At the ML-r²SCAN with HSE06's shift level, amorphous Te-Ge-Na (39 at.% Ge and 12 at.% Na, balance Te) (remark: a learned potential made the glass; this method failed a lab check) shows a predicted Tauc gap of 0.52 eV.
At the ML-r²SCAN with HSE06's shift level, amorphous aluminum lanthanum silicon oxide (La/(Al+La+Si) = 0.37, Si/(Al+La+Si) = 0.23) (remark: a learned potential made the glass; this method failed a lab check) shows a predicted Tauc gap of 6.16 eV.
According to ML-r²SCAN with HSE06's shift, amorphous Si57La43 oxynitride with 25% N (remark: a learned potential made the glass; this method failed a lab check) has a predicted Tauc gap of 4.65 eV.
At the ML-r²SCAN with HSE06's shift level, amorphous tin zirconium silicon oxide (Sn0.47Zr0.43Si0.1O2) (remark: a learned potential made the glass; this method failed a lab check) shows a predicted Tauc gap of 3.87 eV.
At the ML-r²SCAN with HSE06's shift level, amorphous Sb84Zr16 oxide (remark: a learned potential made the glass; this method failed a lab check) shows a predicted Tauc gap of 3.29 eV.
According to ML-r²SCAN with HSE06's shift, amorphous tin indium germanium oxide (In/(Sn+In+Ge) = 0.32, Ge/(Sn+In+Ge) = 0.17) (remark: a learned potential made the glass; this method failed a lab check) has a predicted Tauc gap of 2.32 eV.
At the ML-r²SCAN with HSE06's shift level, amorphous aluminum hafnium zirconium oxide (Hf/(Al+Hf+Zr) = 0.26, Zr/(Al+Hf+Zr) = 0.12) (remark: a learned potential made the glass; this method failed a lab check) shows a predicted Tauc gap of 5.63 eV.
According to ML-r²SCAN with HSE06's shift, amorphous Si41S59 (remark: a learned potential made the glass; this method failed a lab check) has a predicted Tauc gap of 2.92 eV.
According to ML-r²SCAN with HSE06's shift, amorphous Ca65Ti35 oxide (remark: a learned potential made the glass; this method failed a lab check) has a predicted Tauc gap of 4.77 eV.
According to ML-r²SCAN with HSE06's shift, amorphous boron silicon phosphorus oxide (Si/(B+Si+P) = 0.38, P/(B+Si+P) = 0.13) (remark: a learned potential made the glass; this method failed a lab check) has a predicted Tauc gap of 7.95 eV.
At the ML-r²SCAN with HSE06's shift level, amorphous bismuth tellurium oxide (Te/(Bi+Te) = 0.41) (remark: a learned potential made the glass; this method failed a lab check) shows a predicted Tauc gap of 3.42 eV.
According to ML-r²SCAN with HSE06's shift, amorphous Se-Sb-Ge (30 at.% Sb and 15 at.% Ge, balance Se) (remark: a learned potential made the glass; this method failed a lab check) has a predicted Tauc gap of 1.12 eV.
According to ML-r²SCAN with HSE06's shift, amorphous Al71La29 oxide (remark: a learned potential made the glass; this method failed a lab check) has a predicted Tauc gap of 6.05 eV.
At the ML-r²SCAN with HSE06's shift level, amorphous zinc tungsten germanium oxide (W/(Zn+W+Ge) = 0.27, Ge/(Zn+W+Ge) = 0.1) (remark: a learned potential made the glass; this method failed a lab check) shows a predicted Tauc gap of 3.97 eV.
At the ML-r²SCAN with HSE06's shift level, amorphous boron yttrium silicon oxide (Y/(B+Y+Si) = 0.16, Si/(B+Y+Si) = 0.15) (remark: a learned potential made the glass; this method failed a lab check) shows a predicted Tauc gap of 6.93 eV.
At the ML-r²SCAN with HSE06's shift level, amorphous Hf50Al25Fe12Zr13 oxide (remark: a learned potential made the glass; this method failed a lab check) shows a predicted Tauc gap of 4.61 eV.
At the ML-r²SCAN with HSE06's shift level, amorphous Sb-Si-Se (33 at.% Si and 21 at.% Se, balance Sb) (remark: a learned potential made the glass; this method failed a lab check) shows a predicted Tauc gap of 0.49 eV.
According to ML-r²SCAN with HSE06's shift, amorphous tin gallium indium zinc oxide (Ga/(Sn+Ga+In+Zn) = 0.22, In/(Sn+Ga+In+Zn) = 0.13, Zn/(Sn+Ga+In+Zn) = 0.11) (remark: a learned potential made the glass; this method failed a lab check) has a predicted Tauc gap of 2.32 eV.
According to ML-r²SCAN with HSE06's shift, amorphous tantalum lanthanum hafnium oxide (La/(Ta+La+Hf) = 0.35, Hf/(Ta+La+Hf) = 0.22) (remark: a learned potential made the glass; this method failed a lab check) has a predicted Tauc gap of 5.04 eV.
According to ML-r²SCAN with HSE06's shift, amorphous SiSrCaON (23 at.% Si, 16.3 at.% Sr, 5.9 at.% Ca, 28 at.% O and 26.9 at.% N) (remark: a learned potential made the glass; this method failed a lab check) has a predicted Tauc gap of 4.12 eV.
According to ML-r²SCAN with HSE06's shift, amorphous bismuth silicon oxide (Bi0.87Si0.13O1.565) (remark: a learned potential made the glass; this method failed a lab check) has a predicted Tauc gap of 3.24 eV.
At the ML-r²SCAN with HSE06's shift level, amorphous silicon sodium boron oxide (Na/(Si+Na+B) = 0.23, B/(Si+Na+B) = 0.22) (remark: a learned potential made the glass; this method failed a lab check) shows a predicted Tauc gap of 6.64 eV.
At the ML-r²SCAN with HSE06's shift level, amorphous Hf51Zr49 oxynitride with 11% N (remark: a learned potential made the glass; this method failed a lab check) shows a predicted Tauc gap of 4.05 eV.
At the ML-r²SCAN with HSE06's shift level, amorphous silicon titanium niobium oxide (Ti/(Si+Ti+Nb) = 0.33, Nb/(Si+Ti+Nb) = 0.27) (remark: a learned potential made the glass; this method failed a lab check) shows a predicted Tauc gap of 4.41 eV.
According to ML-r²SCAN with HSE06's shift, amorphous tin silicon oxide (Sn0.61Si0.39O2) (remark: a learned potential made the glass; this method failed a lab check) has a predicted Tauc gap of 3.16 eV.
According to ML-r²SCAN with HSE06's shift, amorphous zirconium aluminum tantalum oxide (Zr0.86Al0.08Ta0.06O1.99) (remark: a learned potential made the glass; this method failed a lab check) has a predicted Tauc gap of 5.03 eV.
According to ML-r²SCAN with HSE06's shift, amorphous strontium silicon oxide (Si/(Sr+Si) = 0.33) (remark: a learned potential made the glass; this method failed a lab check) has a predicted Tauc gap of 5.15 eV.
At the ML-r²SCAN with HSE06's shift level, amorphous HfSiAlON (19.8 at.% Hf, 10.8 at.% Si, 6.7 at.% Al, 45.1 at.% O and 17.5 at.% N) (remark: a learned potential made the glass; this method failed a lab check) shows a predicted Tauc gap of 4.18 eV.
At the ML-r²SCAN with HSE06's shift level, amorphous Te-Ge-B (32 at.% Ge and 19 at.% B, balance Te) (remark: a learned potential made the glass; this method failed a lab check) shows a predicted Tauc gap of 0.66 eV.
At the ML-r²SCAN with HSE06's shift level, amorphous Mg68Si21Te11 (remark: a learned potential made the glass; this method failed a lab check) shows a predicted Tauc gap of 1.94 eV.
According to ML-r²SCAN with HSE06's shift, amorphous Ge34Se27Te39 (remark: a learned potential made the glass; this method failed a lab check) has a predicted Tauc gap of 0.75 eV.
At the ML-r²SCAN with HSE06's shift level, amorphous Se-Ge-Sb (41 at.% Ge and 5 at.% Sb, balance Se) (remark: a learned potential made the glass; this method failed a lab check) shows a predicted Tauc gap of 1.04 eV.